Q: What does ML-DFT-HSE06 give for RbHf6Zr2N9 (Ima2)?
A: The estimated energy gap is 0.00 eV.

Q: What does ML-DFT-r2SCAN give for the (12-1) facet of Co48Si23C (Pm)?
A: The γ_surf is 2.18 J/m^2.

Task: estimate the ML-DFT-r2SCAN result for ScMnSi (P-62m).
Answer: bulk resistivity at room temperature 113 μΩ cm

Q: What does ML-r²SCAN+rVV10 give for melt-quenched amorphous In16Si31Se53 (at.%) (remark: a learned potential made the glass)?
A: The E is 26.4 GPa.

Q: What does ML-DFT-r2SCAN give for the (0001) facet of LaCr6S8 (R-3)?
A: The workfunction is 3.51 eV.

Task: estimate the ML-DFT-r2SCAN result for TcGeO4 (Pmmm).
Answer: shear modulus 120 GPa

Q: What does ML-r²SCAN+U give for Y2CoHfO6 (P21/c) (remark: without LO-TO splitting)?
A: The top zone-centre optical mode is 685 cm⁻¹.

Task: estimate the ML model of the study of adsorption in HSE06 (starting from r²SCAN's structures) result for the (110) facet of W3Rh (Pm-3m).
Answer: sulfur adsorption energy calculated with the HSE06 hybrid functional -3.05 eV